Estimates, from a fitted model

# ML-estimated volume per atom V₀ [Å³]; ML-estimated bulk modulus K [gigapascals]
GeMo, 15.20, 197
H9C6Cl15O4, 17.15, 7.5
AlBV, 10.97, 178
SmInNi, 20.9, 81
H3SiCCl3, 18.42, 7.5
Al6ErCr6, 14.89, 117
Na6GdAl3S9, 22.8, 36.6
Cu2Cl5As2SN5O5, 19.47, 13.3
AlCr3Pt2, 14.12, 192
Ca3CrN4, 14.77, 90
S10Mo3Br3, 24.0, 17.4
BaPd0.97Co0.03Si3, 19.81, 77
FeMo2BrO5, 15.23, 59
Pr2SnSe5, 25.0, 68
Cu4O(SO3)3, 12.64, 40.7
LaSi3Fe, 17.17, 107
SrGd2B2O7, 12.33, 127
Cs3Zn4P12O36 (#12), 15.20, 38.2
CsCO5, 17.19, 16.9
CeAl5ClO11 (#14), 12.12, 121
KH2I5C4O6, 21.6, 10.8
KV2ZnH5O9, 11.19, 38.2
MgSiAs4O8, 14.35, 45.4
SmMoB4, 10.88, 214